These calculated values have been blurred a little, so none is exact.

At the approximate r2SCAN+rVV10 with HSE06 band edges level, the hole barrier for a cubic CoSi(111)/trigonal CaO2H2(0001) Schottky contact (remark: this method failed a lab check: a barrier's change between two metals on one substrate) is about 4.9 eV.
Turning to a cubic LaRh2(110)/rhombohedral NaHF2(11-20) Schottky contact (remark: this method failed a lab check: a barrier's change between two metals on one substrate), the approximate r2SCAN+rVV10 with HSE06 band edges hole barrier amounts to 8.0 eV.
Q: What is the approximate r2SCAN with HSE06 band edges hole barrier for MoRh3 on 3C-SiC(110) (remark: this method failed its lab check)? A: 1.60 eV.
Within approximate r2SCAN with HSE06 band edges, the hole barrier for AuIr on top of amorphous HfO2 (remark: a learned potential made the glass; doubtful) comes to about 2.9 eV.
The table lists the approximate r2SCAN with HSE06 band edges hole barrier for the NbRh3/Cd2SeTe(001) metal-semiconductor junction (remark: this method failed its lab check) as 0.98 eV.
Approximate r2SCAN+rVV10 with HSE06 band edges puts the hole barrier for a rhombohedral SrSn2As2(0001)/rhombohedral ZrCl2(0001) Schottky contact (remark: this method failed a lab check: a barrier's change between two metals on one substrate) at 0.50 eV.
